| formula | symmetry | theory | ideal solar cell efficiency for a 0.5 μm thick absorber with direct absorption only [%] |
|---|---|---|---|
| triclinic C<sub>12</sub>H<sub>16</sub>Cl<sub>2</sub>CuN<sub>2</sub>O<sub>3</sub> | P-1 | ML-r2SCAN+rVV10 shifted to the HSE06 gap | 0.4 |
| La2(CN2)3 | R32 | ML-r2SCAN shifted to the HSE06 gap | 0.0 |
| monoclinic HgNiS<sub>2</sub> | C2/c | ML-r2SCAN+rVV10 shifted to the HSE06 gap | 11.4 |
| orthorhombic NaCdZrF<sub>7</sub> | Cmcm | ML-r2SCAN shifted to the HSE06 gap | 0.0 |